{"compound": "Ir (111)/rock salt-type LiF (110)", "method": "ML-r2SCAN+rVV10 with HSE06 band edges", "Schottky barrier Φn [eV]": 6.54}
{"compound": "TiAlRh2", "space_group": "P6/mmm", "system": "(11-22)-oriented surface", "method": "ML-r²SCAN", "work function Φ [eV]": 4.30}
{"compound": "Li(H2S)(SH)", "space_group": "C2/m", "system": "(101)-oriented surface, from the bulk band edges", "method": "ML-r2SCAN+rVV10", "VBM depth below vacuum [eV]": 6.24}
{"compound": "C2/m CoGe(001) on I-42m Cu2CdSnTe4(001)", "method": "ML-r2SCAN+rVV10 with HSE06 band edges", "remark": "this method failed a lab check", "Schottky barrier Φn [eV]": 0.22}
{"compound": "Cr4Hf5GeO18", "space_group": "P1", "method": "ML-r2SCANh", "E_form [eV/atom]": -3.10}
{"compound": "film of hexagonal Pm (0001) on rhombohedral MgTiO3 (0001)", "method": "ML-r2SCAN+rVV10 with HSE06 band edges", "remark": "this method failed a lab check; 4f levels left out", "Schottky barrier Φn [eV]": 0.57}
{"compound": "ordered Hg0.5Cd0.5P2", "space_group": "Pc", "system": "interstitial Cd (Cd_i)", "method": "ML-r2SCAN+rVV10 with HSE06 band edges", "remark": "further charges may be stable", "(0/+) CTL above the VBM [eV]": 1.23}
{"compound": "film of TiSi2 (021) [Cmcm] on trirutile ZnSb2O6 (101)", "method": "ML-r2SCAN+rVV10 with HSE06 band edges", "remark": "this method failed a lab check", "Schottky barrier Φn [eV]": -0.41}
{"compound": "SiO2-GeO2-P2O5-Al2O3 glass (36.5 mol% GeO2, 7.7 mol% P2O5 and 2.8 mol% Al2O3, balance SiO2)", "method": "ML-r2SCAN+rVV10", "remark": "a learned potential made the glass", "tensile modulus [GPa]": 58}
{"compound": "Bi2Se3 monolayer on a Cu (110) electrode", "method": "ML-r2SCAN+rVV10 with HSE06 band edges", "remark": "this method failed a lab check", "Schottky barrier Φn [eV]": -0.81}
{"compound": "Ni3Sb on ZnO(10-10)", "method": "ML-r2SCAN with HSE06 band edges", "remark": "this method failed a lab check", "Schottky barrier Φn [eV]": 0.10}
{"compound": "Ge3B2Se8S2", "space_group": "P-1", "method": "ML-HSE", "optical dielectric constant": 5.54}
{"compound": "Ti4AlB5", "space_group": "Pmma", "method": "ML-r²SCAN", "shear modulus G [GPa]": 187}
{"compound": "KNaLaNbO5", "space_group": "P4/nmm", "system": "Ni at the La position (Ni_La), in the growth limit that most favours this defect", "method": "ML-r2SCAN with HSE06 band edges", "remark": "further charges may be stable", "defect formation energy with EF halfway between the VBM and CBM [eV]": 1.82}
{"compound": "AgMgF3", "space_group": "R-3c", "system": "(10-14) surface, from the bulk band edges", "method": "ML-r2SCAN+U", "VBM depth below vacuum [eV]": 7.16}
{"compound": "α-Ga2O3 (0001) with a Rh3Se8 overlayer", "method": "ML-r2SCAN with HSE06 band edges", "remark": "this method failed a lab check", "Schottky barrier Φn [eV]": 2.52}
{"compound": "platinum (Pt)", "system": "dilute-limit Ba incorporation", "method": "ML-r²SCAN", "enthalpy of solution from the pure element [eV]": 1.43}
{"compound": "trigonal BaMg2Bi2 (0001)/6H SiC (10-10) heterointerface", "method": "ML-r2SCAN+rVV10 with HSE06 band edges", "VBO (BaMg2Bi2 − SiC) [eV]": 1.41}
{"compound": "interface of YScO3 with KxNa1−xNbO3 (x = 0.5), strained to NaTa0.25Sb0.75O3 (001)", "method": "an ML model of a dielectric-dependent hybrid + spin-orbit coupling", "remark": "this method failed a lab check", "VBO (YScO3 − K0.5Na0.5NbO3) [eV]": 0.06}
{"compound": "Ti7WN8", "space_group": "Fm-3m", "method": "ML-r2SCAN, from the Fermi surface", "direction-averaged plasma frequency [eV]": 6.56}
{"compound": "β-Ga2O3 (100) with a V2AlC overlayer", "method": "ML-r2SCAN with HSE06 band edges", "remark": "this method failed a lab check", "Schottky barrier Φn [eV]": 0.10}
{"compound": "Ga11Ge24S56Se9 glass", "method": "an ML model of a learned potential", "mass density (ρ) [g/cm3]": 3.03}
{"compound": "Ru (0001)/rock salt-type CaO (001)", "method": "ML-r2SCAN+rVV10 with HSE06 band edges", "Schottky barrier Φn [eV]": 2.78}
{"compound": "LiPu3Br8", "space_group": "R-3m", "method": "ML-HSE06 with spin-orbit coupling", "predicted bandgap [eV]": 0.14}
{"compound": "Cd2Mg3Se4S", "space_group": "P1", "system": "(010) surface", "method": "ML-r2SCAN+rVV10", "surface energy γ [J/m²]": 0.56}
{"compound": "K2Zn5P4", "space_group": "Cmcm", "method": "ML-HSE", "predicted bandgap [eV]": 1.42}
{"compound": "amorphous SiO2/HfO2 stack with an oxide layer whose cations are 50% calcium and 50% zirconium", "method": "ML-r²SCAN", "remark": "a learned potential made the glass; this method failed a lab check; the HfO2 is largely crystalline", "shift in threshold voltage [V]": -0.494}
{"compound": "BaAg2GeSe4", "space_group": "I222", "system": "Sb at the Ge position (Sb_Ge)", "method": "ML-r2SCAN+rVV10 with HSE06 band edges", "remark": "further charges may be stable", "acceptor ionization energy (-/0) [eV]": 0.29}
{"compound": "P63/mmc V2AlC(10-10) on Fmmm Rb2P3(111)", "method": "ML-r2SCAN+rVV10 with HSE06 band edges", "remark": "this method failed a lab check", "Schottky barrier Φn [eV]": 0.76}
{"compound": "Al2O3-MgO-SiO2 glass (38.8 mol% SiO2 and 21.2 mol% Al2O3, balance MgO)", "method": "ML-r²SCAN", "remark": "a learned potential made the glass", "predicted E_gap (incl. tail states) [eV]": 4.15}
{"compound": "SrHf2F10", "space_group": "C2/c", "system": "(100) surface, from the bulk band edges", "method": "ML-r²SCAN", "VBM depth below vacuum [eV]": 9.84}
{"compound": "Si0.61Mg0.39OxNy glass (N/(N+O) = 0.29)", "method": "ML-HSE", "remark": "a learned potential made the glass", "predicted E_gap (incl. tail states) [eV]": 4.32}